Machine-learning estimates, not calculations

## diamond cubic Si (Fd-3m), interstitial F next to interstitial Fe
ML-HSE06 results
remark: shallow levels aren't counted
(2+/+) charge transition level above the VBM: 0.1 eV